{"compound": "CsTmSO", "space_group": "P63/mmc", "system": "(10-10) surface", "method": "ML-r2SCAN+rVV10", "remark": "4f levels left out", "ionisation energy [eV]": 3.9}
{"compound": "Ba2 Bi3 F20 K3 Mn2", "space_group": "Cmmm", "system": "(120) facet", "method": "ML-DFT-r2SCAN", "ionisation energy [eV]": 4.8}